Calculated results with some random noise added

approximate HSE06 predicts that a substitutional gallium impurity at the hafnium site adjacent to a substitutional strontium impurity at the hafnium site in HfZrO$_{4}$ (HZO) (space group Pc) (ordered alloy) (remark: the host may rearrange around Ga_Hf–Sr_Hf(0); the host may rearrange around Ga_Hf–Sr_Hf(-1)) has an E$_{c}$ − ε(0/-1) of 4.51 eV.